| compound | symmetry | system | method | remark | result |
|---|---|---|---|---|---|
| orthorhombic Li2K3TeAs6 | Amm2, No. 38 | - | ML-r²SCAN | - | plasma frequency 2.6 eV |
| Si(100)/NiB interface, with Ba segregated at the interface | - | - | ML-r²SCAN with HSE06 band edges | this method failed a lab check | electron barrier 0.3 eV |
| CaLa6Nb4O20 | P-1 | (001) surface | ML-r²SCAN | - | ionization energy 5.7 eV |
| monoclinic BaCu2F6 | P21, No. 4 | - | ML-r²SCAN | without LO-TO splitting | top optical phonon 521 cm-1 |
| tetragonal Cs3Ga4IrO9 | I-4m2, No. 119 | - | ML-HSE06 | - | estimated band gap 2.7 eV |
| amorphous SiO2/HfO2 interface modified by an oxide layer of 50 at.% Ge and 50 at.% Ra on a cation basis | - | - | ML-r²SCAN | a learned potential made the glass; this method failed a lab check; the HfO2 is largely crystalline | threshold shift -0.78 V |
| Ti2N(111)/SrO(100) | - | - | ML-r²SCAN+rVV10 with HSE06 band edges | this method failed a lab check | electron barrier 0.4 eV |
| 1L BiOI contacted by CoSi2(110) | - | - | ML-r²SCAN+rVV10 with HSE06 band edges | this method failed a lab check | electron barrier -0.3 eV |